Estimates, from a fitted model

Columns: ML-estimated high-frequency dielectric constant; ML-estimated elastic modulus [GPa]
R-3m Li4CaP2: 6.6, 90
Rb2Te6CdGe2: 6.9, 22
Eu2CoS4: 9, 78
NF5: 1.9, 10
Pb1.83Mg0.09Nb1.91O6.39: 5.8, 100
K0.85In0.15AuSe: 5.5, 25
Cu3TeMo3O14: 4.8, 90
KTe3I13: 6.8, 15